ML-r²SCAN gives Zr3CuBa2Ge4 (P-4m2) an electronic DOS at the Fermi energy of 0.50 per eV per atom.
ML-r2SCAN+rVV10 gives La2SiSb (Cmcm) an energy of the lowest plasmon mode of 13 eV.
ML-r²SCAN predicts that Cu2Sn2O5 (Imma) has a 450 nm reflectance of 15 %.
ML-r²SCAN gives Au2PdIr5Fe3Ba (F-43m) an energy of the lowest plasmon mode of 15 eV.